Rough figures, taken from calculations and perturbed at random

Calculations on B on the Si site paired with a F atom at an interstitial site in α-quartz SiO2 with approximate HSE06 (remark: B_Si–F_i(-2) is lower with its parts further apart; B_Si–F_i can rearrange into a lower defect) yield a transition level below conduction band (-1/-2) of 3.57 eV.

Calculations on Ti on Al's site next to Zr on Al's site in w-AlN with approximate HSE06 yield a depth of the -1/-2 level below the CBM of -0.11 eV.

Calculations on a complex of fluorine replacing an oxygen atom and a missing tin atom in rutile SnO2 with approximate HSE06 (remark: F_O–v_Sn can rearrange into a lower defect) yield a CBM-referenced depth of ε(-2/-3) of 0.45 eV.